Machine-learning estimates, not calculations

formula & space group & system & functional & remark & result \\
\hline
alpha-Al2O3 & R-3c & Mg on Al's site next to S on O's site & ML-estimated HSE06 & shallow levels aren't counted & (−1/0) level relative to the valence band maximum 2.42 eV \\
yttrium fluoride & #62 & migration of the Br$_{F}$–V$_{F}$ pair, orthorhombic, q = +3 & ML-predicted HSE06 & - & migration barrier 1.48 eV \\
cubic boron arsenide & #216 & As$_{B}$-F$_{As}$ pair & estimated HSE06 & - & binding energy for As$_{B}^{0}$ + F$_{As}^{0}$ -> (As$_{B}$–F$_{As}$)$^{0}$ (energy released on pairing) 3.41 eV \\
bixbyite In2O3 & Ia-3 & Ca on In's site next to F on O's site & ML-predicted HSE06 & - & binding energy for neutral pair from neutral constituents (energy released on pairing) 2.72 eV \\
zinc selenide & - & manganese diffusing interstitially, q = +2 & ML-HSE06 & - & migration barrier 0.62 eV \\
gallium nitride & - & La$_{Ga}$-V$_{N}$ pair & estimated HSE06 & - & binding energy for La$_{Ga}^{0}$ + V$_{N}^{-1}$ -> (La$_{Ga}$–V$_{N}$)$^{-1}$ (energy released on pairing) 1.39 eV \\
4H-silicon carbide & - & Be$_{C}$-O$_{C}$ pair & ML-predicted HSE06 & - & binding energy for Be$_{C}^{-2}$ + O$_{C}^{+1}$ -> (Be$_{C}$–O$_{C}$)$^{-1}$ (energy released on pairing) 1.52 eV \\
indium phosphide & - & Ge$_{In}$-V$_{In}$ pair & ML-estimated HSE06 & - & binding energy for Ge$_{In}^{+1}$ + V$_{In}^{0}$ -> (Ge$_{In}$–V$_{In}$)$^{+1}$ (energy released on pairing) 0.08 eV \\
ordered Hf$_{0.5}$Zr$_{0.5}$O$_{2}$ & #7 & N$_{i}$-O$_{i}$ pair, an ordered alloy & ML-estimated HSE06 & - & binding energy for Fermi level at the host's own trapped hole's level (energy released on pairing) -1.1 eV \\
monoclinic gallium oxide & - & As$_{O}$-Zr$_{Ga}$ pair & ML-predicted HSE06 & - & binding energy for As$_{O}^{+1}$ + Zr$_{Ga}^{+1}$ -> (As$_{O}$–Zr$_{Ga}$)$^{+2}$ (energy released on pairing) -0.51 eV \\
beta-silicon nitride & #176 & C$_{N}$-Nb$_{Si}$ pair & ML-estimated HSE06 & shallow levels aren't counted & (0/+1) level relative to the valence band maximum 0.72 eV \\
monoclinic hafnium oxide & - & Fe$_{Hf}$-O$_{i}$ pair & ML-HSE06 & - & binding energy for neutral pair from neutral constituents (energy released on pairing) 0.71 eV \\
gallium arsenide & - & F$_{As}$-Si$_{Ga}$ pair & ML-HSE06 & - & binding energy for F$_{As}^{+2}$ + Si$_{Ga}^{+1}$ -> (F$_{As}$–Si$_{Ga}$)$^{+3}$ (energy released on pairing) -0.27 eV \\
ZnS & F-43m & W migration by the interstitial mechanism, zinc-blende, charge +4 & ML-predicted HSE06 & - & migration barrier 1.52 eV \\
hafnium silicate & #141 & O$_{Si}$-Re$_{Si}$ pair & ML-HSE06 & - & binding energy for O$_{Si}^{-3}$ + Re$_{Si}^{-1}$ -> (O$_{Si}$–Re$_{Si}$)$^{-4}$ (energy released on pairing) 1.21 eV \\
disilicon dinitride oxide & #36 & Nb$_{Si}$-H$_{i}$ pair & estimated HSE06 & shallow levels aren't counted & (0/+1) level relative to the valence band maximum 2.61 eV \\